Formula; Space group; Functional; Hole effective mass [m_e]
Ba7 In6 Mn1 O18; R-3; ML-r2SCAN+U; 3.8
As8 Bi4 O27 Sb4 Zr8; Pmmn; ML-r2SCAN; 0.72
Ca1 H4 Mg1 Ni1; P213; ML-r2SCAN; 2.75
SrBiO4; P2/c; ML-r2SCAN+U; 6.2
B1 Cl1 Mg2 N2; P-6m2; ML-r2SCAN+rVV10; 2.34
Ac3 Li1 Mn2 O9; C2/c; ML-r2SCAN+U; 3.7
Ba6 O1 S2 Se3; C2/m; ML-r2SCAN; 1.14
PbMnO3; C2/c; ML-r2SCAN+U; 1.95